Cmcm YSi(010) on P-3m1 SnS2(0001) by ML-r2SCAN+rVV10 => interfacial dipole shift -3.15 eV
cubic Li2Se (110) on top of tetragonal Ba3In2O6 (001) by ML-r2SCAN+rVV10 => interfacial dipole shift 1.62 eV
I4/mcm TlInSe2(211) on F-43m CuI(110) by ML-r2SCAN+rVV10 => interfacial dipole shift -0.48 eV
Fm-3m TaN(100) on Ia-3 La2O3(110) by ML-r2SCAN+rVV10 => interfacial dipole shift 2.15 eV
hexagonal ZnO (10-10) on top of cubic Si (100) by ML-r2SCAN+rVV10 => interfacial dipole shift -0.39 eV
I4/mcm CoSn2(101) on F-43m InP(110) by ML-r2SCAN+rVV10 => interfacial dipole shift -0.11 eV
tetragonal CaHI (001) on top of rock-salt MgO (100) by ML-r2SCAN+rVV10 => interfacial dipole shift -0.12 eV
cubic ZnAl2O4 (110) on top of pyrochlore Gd2Sn2O7 (110) by ML-r2SCAN+rVV10 => interfacial dipole shift 1.32 eV
zinc-blende ZnTe (110) on top of rhombohedral LaAlO3 (0001), fit 3 by ML-r2SCAN+rVV10 => interfacial dipole shift 1.34 eV
I41/amd Mo2N(100) on Ia-3 Mg3P2(110) by ML-r2SCAN+rVV10 => interfacial dipole shift 0.38 eV
orthorhombic NiGe (001) on top of rhombohedral Bi2Te2S (0001) by ML-r2SCAN+rVV10 => interfacial dipole shift 0.26 eV
hexagonal MnAs (10-10) on top of rhombohedral Sb2Te3 (0001) by ML-r2SCAN+rVV10 => interfacial dipole shift 0.35 eV
trigonal SnSe2 (0001) on top of rhombohedral MoS2 (0001) by ML-r2SCAN+rVV10 => interfacial dipole shift 0.07 eV
Pnma LaLuO3(100) on Fm-3m MgO(100) by ML-r2SCAN+rVV10 => interfacial dipole shift 0.27 eV
cubic HfN (100) on top of tetragonal SnO2 (110) by ML-r2SCAN+rVV10 => interfacial dipole shift -3.53 eV
tetragonal Cs2HgO2 (001) on top of rhombohedral MoS2 (0001) by ML-r2SCAN+rVV10 => interfacial dipole shift -2.00 eV
InSe (0001) (P-6m2) on top of orthorhombic KCuO2 (010) by ML-r2SCAN+rVV10 => interfacial dipole shift 1.26 eV
cubic SrS (100) on top of rhombohedral LaAlO3 (01-12) by ML-r2SCAN+rVV10 => interfacial dipole shift 0.85 eV
tetragonal CoPt (001) on top of tetragonal Ga2AsP (001) [zincblende (100)], fit 4 by ML-r2SCAN+rVV10 => interfacial dipole shift -0.04 eV
cubic Y3Al5O12 (110) on top of orthorhombic LaScO3 (001) by ML-r2SCAN+rVV10 => interfacial dipole shift -0.50 eV
zircon-type HfSiO4 (101) on top of cubic PbS (100) by ML-r2SCAN+rVV10 => interfacial dipole shift -0.18 eV
rhombohedral Bi (0001) on top of InSe (0001) (P-6m2) by ML-r2SCAN+rVV10 => interfacial dipole shift -0.21 eV
cubic BaS (100) on top of cubic Rb2SnCl6 (100) by ML-r2SCAN+rVV10 => interfacial dipole shift 0.44 eV
trigonal La2O2Se (0001) on top of rhombohedral GeTe (11-20) by ML-r2SCAN+rVV10 => interfacial dipole shift -1.22 eV